Values estimated by a neural network for known or invented materials (not first-principles results).

[ML-r²SCAN+rVV10] P6422 TaSi2(0001) on Pm-3m SrTiO3(100) (remark: this method failed a lab check): work of separation per unit area = 1.91 J m⁻²
[ML-r²SCAN+rVV10] Zr5Si3 (10-10) (P63/mcm)/Ga2AsP (100) (P-4m2) [zincblende (110)] interface (remark: this method failed a lab check): work of separation per unit area = 2.74 J m⁻²